Estimates only: a machine-learned model predicted what each named method would give, and no value below is a calculation or measurement. Some random noise has been added.

Property: segregation energy (final minus initial energy as the dopant leaves the semiconductor interior for the best interface site); system: Te occupying one Si site at the buried interface of Ca5Ge3 (relaxed from COD 1525750)-covered Si(001) (remark: an idealized interface); estimated r2SCAN value: about -2.6 eV.
We consider a single Mo interstitial at the Ni2Ge/Si(110) interface (remark: an idealized interface), for which the estimated r2SCAN best-site segregation energy (interface minus semiconductor interior) is -1.7 eV.
Q: What is the estimated HSE06 pair binding energy (neutral charge states, negative if unbound) for a defect pair in germanium with C substituting for Ge next to a single Ni interstitial? A: 0.4 eV.
Estimated r2SCAN+rVV10 predicts the interfacial work of separation (both surfaces relaxed, impurity retained by the one that binds it more strongly) for CuAu(101) on Ni2Si(210) (Co2Si structure) with 12.1 atoms/nm² of Cl where the two meet (remark: this method has passed no lab check, and failed one on pairs that react) to be 1.7 J/m2.
For rock salt-type ZrN(110) coated with Mo(110), with 7.9e14 Cl atoms per square centimetre at the boundary (remark: this method has passed no lab check, and failed one on pairs that react), the estimated r2SCAN+rVV10 relaxed film-substrate work of separation is 0.65 J/m².
Note on interstitial Zr and a single C atom replacing N on neighbouring sites in GaN: binding energy (separated minus paired, all defects neutral) with estimated HSE06 is 3.8 eV.
Going by estimated r2SCAN, the film-substrate work of separation (including relaxation, with the impurity remaining on the surface where it is more stable) for the Sn(100)/rock salt-type KCl(001) junction incorporating 6.9e14 C atoms per square centimetre (remark: not checked against measurements) should be 0.0 J/m².
The estimated r2SCAN result for the work of separation (relaxed, with the impurity staying on whichever surface gives the lower energy) of the interface between W(110) and TaN(110) (rock salt structure) containing H at a coverage of 0.17 ML (remark: not checked against measurements) is 3.66 J/m².
Within the estimated HSE06 approximation, the binding energy (energy released when two neutral defects form a neutral pair) for ZnTe containing Cl on the Te sublattice and the O interstitial as nearest neighbours takes the value about 2.0 eV.
Result for the Zr_i defect at the junction of Cu and Si(001) (remark: an idealized interface), estimated r2SCAN level, interface segregation energy (lowest-energy interface site minus semiconductor bulk site): -2.27 eV.
Within the estimated HSE06 approximation, the pair dissociation energy (energy needed to split the neutral pair into isolated neutral defects) for one Br atom in place of a host N atom and a vacant N site in adjacent positions in the bulk hexagonal BN lattice takes the value 4.69 eV.
In the case of the nearest-neighbour pair of substitutional Ru on the Hf site and H on the O sublattice in polar orthorhombic HfO2, the binding energy (drop in energy from two distant neutral defects to one neutral pair) from estimated HSE06 is 1.4 eV.
For the Nb-on-Sn substitution in the first coordination shell of the Be_Sn substitutional defect in litharge-type SnO, we find the estimated HSE06 binding energy (drop in energy from two distant neutral defects to one neutral pair) to be 1.0 eV.
Checked the estimated HSE06 association energy (energy released on pairing, with all species neutral) for the Pd-on-Y substitution and Ru at an interstitial site in adjacent positions in the bixbyite Y2O3 lattice and got 3.0 eV.
For Sn occupying one Si site sitting between the LaPd3 film and the Si(001) surface (remark: an idealized interface), the estimated r2SCAN interfacial segregation energy (energy at the preferred interface site, taking the semiconductor interior as zero) is -0.2 eV.
Modelling an overlayer of Ag(111) on Fe2P-type Pd2Si(11-21) with N impurities at 7.5e14 cm⁻² at the buried interface (remark: not checked against measurements) with estimated r2SCAN, one finds that the work of adhesion (energy per area to part the interface into relaxed surfaces, leaving the impurity where the energy is lower) is 0.77 J/m².
The value we adopt for the estimated r2SCAN segregation energy per dopant atom of interstitial N sitting between the Rh2Si (Co2Si type) film and the Si(110) surface (remark: an idealized interface) is -1.4 eV.
